tin(100) bonded to calcium fluoride (110) was studied in ML-r2SCAN+rVV10 with HSE06 band edges, where its electron barrier height equals 4.35 eV.
ZnCr2GaAs2Pd2 (P21/c) was studied in ML-r2SCAN, where its unscreened plasma frequency equals 2.62 eV.